Machine-learning estimates for possibly hypothetical materials:

a-Al0.6Pr0.4O1.7/SiGe stack / ML-r²SCAN with hybrid band edges (remark: a learned potential made the glass; this method failed a lab check; 4f levels left out) / electron tunneling barrier: 2.32 eV
a-Hf0.7Sr0.3O1.7/1L tungsten diselenide stack / ML-r²SCAN with hybrid band edges (remark: a learned potential made the glass; this method failed a lab check) / electron tunneling barrier: 2.54 eV
amorphous Si0.6Ge0.4O2 on monolayer MoS2 / ML-r²SCAN with hybrid band edges (remark: a learned potential made the glass; this method failed a lab check) / electron tunneling barrier: 2.11 eV
a-Ti0.8Sc0.2O1.9/4H-SiC stack / ML-r²SCAN with hybrid band edges (remark: a learned potential made the glass; this method failed a lab check) / electron tunneling barrier: -0.36 eV